Please note that all values here are machine-learned estimates of the indicated method's results, not actual calculations or measurements. Some random noise has been added.

For a system consisting of a single B atom replacing Ti in the first coordination shell of the Pd interstitial in anatase TiO2, the ML-estimated HSE06 pair stabilization energy (energy saved by combining two neutral defects into a neutral complex) is 3.6 eV.
Going by ML-estimated HSE06, the trap binding energy (last interstitial only, all species neutral, positive if trapped) for interstitial S added to a single In2V defect in silicon should be 5.1 eV.
The bulk-to-interface segregation energy obtained with ML-estimated r2SCAN for Ga occupying one Si site located at the Si(111)/Sn boundary (remark: an idealized interface) is about -0.69 eV.
For the segregation energy (best interface site versus semiconductor bulk, negative values favour pile-up) of interstitial O at the interface of amorphous Y0.8Sr0.2O1.4 on Si(001) (remark: an idealized interface; a learned potential made the glass), ML-estimated r2SCAN yields -1.2 eV.
System: S substituting for Si at the junction of Nb6C5 (relaxed from COD 1536531) and Si(111) (remark: an idealized interface); functional: ML-estimated r2SCAN; solute segregation energy (energy with the dopant at its preferred interface site less that with it in the semiconductor): -2.9 eV.
The table lists the ML-estimated HSE06 pairwise binding energy for the nearest-neighbour configuration of the Fe-on-Hf substitution and the Mn_i defect in Hf0.5Zr0.5O2 in hafnia's polar orthorhombic form, with Hf and Zr in alternate (001) planes (remark: all defects neutral) as about 6.47 eV.
Checked the ML-estimated r2SCAN interface segregation energy (referenced to the dopant inside the semiconductor, negative if the best interface site attracts it) for a single Sn atom replacing Si at the boundary between Si(110) and a film of Au (fcc) (remark: an idealized interface) and got about -0.7 eV.
According to ML-estimated HSE06, the binding energy of the added interstitial for one C atom in an interstitial position attached to a complex of one vacancy and three Te on adjoining lattice sites in Si (Fd-3m) (remark: all defects neutral) equals 1.1 eV.
Applied to Al(111) on HfC(110) (rock salt structure) with 4.4 atoms/nm² of C trapped beneath the film (remark: this method has passed no lab check, and failed one on pairs that react), ML-estimated r2SCAN+rVV10 gives the relaxed separation work as 3.3 J/m2.
ML-estimated HSE06 predicts the neutral-state binding energy for the nearest-neighbour pair of a single Zr atom replacing Si and one Zn atom in an interstitial position in SiGe (F-43m) to be 2.7 eV.
[ML-estimated r2SCAN] The segregation energy (best interface site versus semiconductor bulk, negative values favour pile-up) for one Pd atom in an interstitial position at the Ge(110) face beneath a layer of W (remark: an idealized interface) is about -1.9 eV.
In the case of a single Fe interstitial in the first coordination shell of an extra Al atom between lattice sites in CdTe (F-43m), the binding energy (cost of moving the two defects far apart, all species neutral) from ML-estimated HSE06 is about 2.22 eV.
